Within ML-r2SCAN, non-crystalline Sc₀.₆₈Y₀.₂₃W₀.₀₉ (remark: a learned potential made the glass; the modulus is about 15% above a fully relaxed glass's) is found to have an elastic modulus of 48 GPa. Within ML-r2SCAN, amorphous Fe53Co26P21 (remark: a learned potential made the glass; the modulus is about 15% above a fully relaxed glass's) is found to have an elastic modulus of 155 GPa. Within ML-r²SCAN+rVV10, Ti₀.₅₅Al₀.₄₅O₁.₇₈ glass (remark: a learned potential made the glass) is found to have an elastic modulus of 142 GPa. Within ML-r²SCAN+rVV10, Hf₀.₅₇Si₀.₃₂Al₀.₁₁O₁.₉₅ glass (remark: a learned potential made the glass) is found to have an elastic modulus of 114 GPa.